{"compound": "LaRuGe", "space_group": "P63mc", "method": "ML-DFT-HSE06", "predicted energy band gap [eV]": 0.0}
{"compound": "amorphous Ge48Ga10Se32Te10", "method": "an ML model of a learned potential", "dens. [g cm⁻³]": 4.9}
{"compound": "1L InSe on a TaN(100) electrode", "method": "ML-r2SCAN+rVV10", "unrelaxed separation energy per unit area [J/m2]": 2.6}
{"compound": "FeSn–6H-SiC(0001) interface", "method": "ML-r2SCAN with HSE06 band edges", "remark": "this method failed a lab check", "n-type barrier height [eV]": 0.8}
{"compound": "AgCu2PS4(010) (Pmn21) with a TbHg(110) (Pm-3m) overlayer", "method": "ML-r2SCAN+rVV10 with HSE06 band edges", "remark": "this method failed a lab check; 4f levels left out", "n-type barrier height [eV]": 1.4}
{"compound": "non-crystalline hafnium tantalum yttrium oxide (Hf0.68Ta0.17Y0.15O2.01)", "method": "ML-r2SCAN+rVV10", "remark": "a learned potential made the glass", "formation energy [eV/atom]": -3.6}
{"compound": "non-crystalline Te-Ga-Ge (13 at.% Ga and 10 at.% Ge, balance Te)", "method": "ML-DFT-r2SCAN", "remark": "a learned potential made the glass", "zero-frequency dielectric constant": 27}
{"compound": "ZnAl10O16", "space_group": "R3m", "system": "Ni on Zn's site", "method": "ML-r2SCAN with HSE06 band edges", "remark": "further charges may be stable", "acceptor ionization energy (0/−) [eV]": 5.2}
{"compound": "AlZn13", "space_group": "C2/m", "system": "neutral vacancy on the Al sublattice, Al-rich growth conditions", "method": "ML-DFT-r2SCAN", "E_form [eV]": 0.2}
{"compound": "BaCoN (0 1 0)", "space_group": "Pnma", "method": "ML-DFT-r2SCAN", "surface energy σ [J/m2]": 0.7}
{"compound": "amorphous SiO2/HfO2 with an oxide layer of 50% Sn and 50% Te", "method": "ML-DFT-r2SCAN", "remark": "a learned potential made the glass; this method failed a lab check; the HfO2 is largely crystalline", "ΔVth [V]": -0.41}
{"compound": "AuCa", "space_group": "Cmmm", "system": "migration of the Au vacancy, path: the easiest", "method": "ML-r2SCAN on a learned potential's paths", "migration barrier [eV]": 1.0}
{"compound": "amorphous Ge95Al5 oxynitride with 37% N", "method": "ML-DFT-r2SCAN", "remark": "a learned potential made the glass", "formation energy [eV/atom]": -1.5}
{"compound": "Al3V3Cu4Ag2Se6S6", "space_group": "C2", "method": "ML-DFT-r2SCAN", "clamped-ion dielectric permittivity ε(∞)": 8}
{"compound": "Cu2ZnGeS4(110) (I-42m)/HfO2(110) (Fm-3m) heterojunction", "method": "ML-r2SCAN+rVV10 with HSE06 band edges", "band offset VBM(Cu2ZnGeS4) − VBM(HfO2) [eV]": 2.1}
{"compound": "VCo2B3", "space_group": "Pnma", "method": "ML-DFT-r2SCAN", "ħω_p [eV]": 2.3}